Estimates, from a fitted model

# ML-estimated a-axis length [angstroms]
LiTlO₂ [R3̄m, no. 166] 3.711
MnB₆ [Pm3̄m, no. 221] 4.542
NaGdTe2 [I41/amd] 4.848
Ta₁.₄₆Mo₁.₅₄AlC₂ [P6₃/mmc, no. 194] 2.998
Mn₃Ir₀.₈₆Co₀.₁₄Si [P2₁3, no. 198] 6.94
dolomite-type BaSnB₂O₆ 5.027
Fe2Na3Tl3F12 [Ia-3d] 10.88
Ca₀.₉Mg₀.₁Cl₂ [Fm3̄m, no. 225] 8.05
Ca₁.₉Nd₀.₁CoO₄ [I4/mmm, no. 139] 3.729
Li₀.₄Cr₀.₀₆W₀.₉₄O₃ [Im3̄, no. 204] 5.773
Ni0.2325Pd0.6975S [P63/mmc] 6.132
Ge₀.₂₄Pd₁.₇₆ [Fm3̄m, no. 225] 7.19
Sc₆RuSb₂ [P6̄2m, no. 189] 7.89
PdSnAu [F4̄3m, no. 216] 6.032
LuPd₃O₄ [Pm3̄n, no. 223] 5.683
TbSb₂Au [P4/nmm, no. 129] 4.317
Co₃Sn₀.₅₈In₁.₄₂S₂ [R3̄m, no. 166] 5.519
RhAl2 [I4/mmm] 4.416
SbPCCl₄O [P6₃/m, no. 176] 10.85
Dy3FeGaO7 [P63] 8.57
Mn5AuTc2 [I4/mcm] 5.869
Ni₂MnTl₃ [Fd3̄m, no. 227] 6.90
ScSnAl [P6̄2c, no. 190] 5.554
AsH2ClO [Pm-3m] 7.04
Br3Re [R-3m] 7.80
K₃Ru₂Cl₁₀O [I4/mmm, no. 139] 8.93
LiPd₀.₆Pt₁.₄Sn [Fm3̄m, no. 225] 6.51
Nb₄InS₈ [F4̄3m, no. 216] 9.56
Al₀.₁₅₅₈Pd₀.₀₀₈₂Ge₀.₈₃₂Ni₃.₀₀₄ [Pm3̄m, no. 221] 3.756
K₂TiFeP₃S₁₂ [P2₁3, no. 198] 10.73
La3Ba0.08Ca0.92N0.93O0.04 [Pm-3m] 5.703
EuMnSbO [P4/nmm, no. 129] 4.100